Estimates, from a fitted model

For each compound: ML-estimated static dielectric constant; ML-estimated band gap [eV]; ML-estimated ΔH_f [eV/at.]; ML-estimated modulus of elasticity [GPa]; ML-estimated thermal conductivity k [W/(m K)]
LaSc0.9Tm0.1TeO6: 15.5 4.29 -2.8 150 3.63
BaPr2CoO5: 24.3 2.04 -3.0 140 1.84
Li3Ta0.92Nb0.08B0.076O4.115: 15.6 4.67 -2.7 150 2.05
Ba2Mg0.97Zn0.03WO6: 18.4 3.60 -3.0 200 3.88
YCO3 (R-3c): 9.4 5.84 -2.8 120 4.57
SrTiSi3O9: 9.2 4.38 -3.2 160 2.73
Cs0.25K0.75F: 6.3 10.16 -2.9 38 1.87
MgZrTa0.08Nb1.92O8: 24.1 4.28 -3.2 190 2.22
Mg0.88Zn0.12V2O6: 11.0 2.39 -2.5 90 3.62
MgTiTa2O8: 27.5 3.70 -3.2 230 2.72
K3V2InCO10: 8.5 3.13 -2.2 54 1.63
Ta0.58Nb0.42AgO3: 411 2.83 -2.2 180 1.98
Sr5V2Sb2O15: 11.8 3.27 -2.7 110 1.52
CaO6Sn2Sr3: 15.7 2.78 -2.6 90 1.52
CuO3: 7.5 1.74 -0.17 63 8.4
Li6Mo0.4Te0.6O6: 11.7 3.53 -2.1 130 2.73
LaCo2O5: 16.6 0.96 -2.0 160 3.50
DySbO4: 13.5 4.24 -2.7 180 5.6
B2Ba0.4O10Pb3.6S: 19.6 3.58 -1.9 53 1.12
Al1.96Fe0.04O3: 10.0 5.19 -3.4 360 18.5
Gd6In5Ti3As3O30: 20.5 3.74 -2.7 160 1.61
SnCoBO4: 10.6 2.88 -2.0 130 3.32
Na5FeS4: 9.3 1.90 -1.2 37 2.13
AgSb3As6H2O24: 8.8 3.10 -1.4 74 2.81
HoTiO3 (P63cm): 14.8 1.36 -3.6 200 3.40
Sr2Dy4Ga2Co2O13: 16.9 2.70 -3.0 170 1.87
Zn0.02Ni0.98O: 12.2 3.83 -1.3 230 21.9
SrNb2Pb3O9 (P-3m1): 91 3.33 -2.3 100 1.11
CuZr(GeO3)3: 9.3 3.55 -2.2 120 3.68
Li2Gd2Ti3O10: 46.8 3.56 -3.3 190 1.89
Ce4Ti3O12: 41.7 2.18 -3.7 200 2.19
Ag0.1Li2.9TaTm0.076O4.115: 17.8 4.24 -2.7 150 1.88